{"formula": "Sc in Mo at 750 K", "xc": "ML-DFT-r2SCAN", "free energy change per solute atom on segregation from the bulk to grain boundaries [eV]": -0.49}
{"formula": "InAlAs (In content 56.25%)/HgMgS (Hg content 6.25%) heterostructure, pseudomorphic on GaAs(001)", "xc": "ML-HSE06 + SOC", "remark": "this method failed a lab check", "valence band step from Hg0.0625Mg0.9375S to In0.5625Al0.4375As [eV]": 2.22}
{"formula": "rhombohedral zinc tin trioxide (ZnSnO3)", "sg": "R3c", "case": "Al-for-Sn substitution (Al_Sn)", "xc": "ML-DFT-HSE06", "remark": "further charges may be stable", "transition level ε(0/+) measured from the VBM [eV]": 0.41}
{"formula": "Sb2TeO2", "sg": "P-1", "xc": "ML-r2SCAN+rVV10", "electron band mass [m_0]": 0.39}
{"formula": "orthorhombic Ba3LaP3", "sg": "Pnma", "case": "(1 0 0) face, from the bulk band edges", "xc": "ML-r2SCAN+rVV10", "ionisation energy [eV]": 2.76}
{"formula": "orthorhombic Ca2ZrO4", "sg": "Pbam", "case": "(2 0 1) face, from the bulk band edges", "xc": "ML-DFT-HSE06", "ionisation energy [eV]": 5.86}
{"formula": "cubic LuCo11", "sg": "Pm-3m", "xc": "ML-DFT-r2SCAN", "estimated VBM–CBM gap [eV]": 0.00}
{"formula": "amorphous As85Ta15 oxide", "xc": "ML-DFT-r2SCAN", "remark": "a learned potential made the glass", "ΔE_f [eV/atom]": -1.99}
{"formula": "Hf0.8Ta0.2O2.1/Si stack", "xc": "ML-r2SCAN with hybrid band edges", "remark": "a learned potential made the glass; this method failed a lab check", "conduction band step from Si to Hf0.8Ta0.2O2.1 [eV]": 1.24}
{"formula": "cubic RbF(100) grown on monoclinic InTaO4(110)", "xc": "ML-r2SCAN+rVV10", "remark": "this method failed a lab check", "work of separation W_sep [J m-2]": 0.61}
{"formula": "melt-quenched amorphous Sc–Si–Ti–O–N (19.9 at.% Sc, 18.7 at.% Si, 1.2 at.% Ti, 40.9 at.% O and 19.2 at.% N)", "xc": "ML-DFT-r2SCAN", "remark": "a learned potential made the glass", "ΔE_f [eV/atom]": -2.64}
{"formula": "YScO3/SrZrO3 heterostructure, pseudomorphic on Ba0.5Sr0.5TiO3(001)", "xc": "an ML model of a dielectric-dependent hybrid + SOC", "remark": "this method failed a lab check", "valence band step from SrZrO3 to YScO3 [eV]": 0.57}